# Approximate values from a learned model for materials that may not exist (not calculations)

When a Na15Li5Al4Te12S4(102) slab (I-42m) (from the bulk band edges) is calculated with ML-DFT (r2SCAN), the ionisation energy is 4.8 eV.
When the (001) surface of C12H13FO4 (P21) (from the bulk band edges) is calculated with ML-hybrid DFT (HSE06), the ionisation energy is 6.4 eV.
We ran ML-DFT (r2SCAN) on the (01-1) surface of CaMgTa2O7 (P1) (from the bulk band edges) and found that its ionisation energy is 7.5 eV.
When a KGdSeS(10-17) slab (R3m) (from the bulk band edges) is calculated with ML-hybrid DFT (HSE06), the ionisation energy is 5.1 eV.
When a C13H13NO4(110) slab (C2) (from the bulk band edges) is calculated with ML-hybrid DFT (HSE06), the ionisation energy is 6.2 eV.
We ran ML-hybrid DFT (HSE06) on a WMo2O6(100) slab (P42/mnm) (from the bulk band edges) and found that its ionisation energy is 6.7 eV.
We ran ML-DFT (r2SCAN) on a Rb3H6TeO6Cl3(11-23) slab (R-3c) (from the bulk band edges) and found that its ionisation energy is 6.7 eV.
When an YWN3(001) slab (C2/c) (from the bulk band edges) is calculated with ML-DFT (r2SCAN), the ionisation energy is 6.3 eV.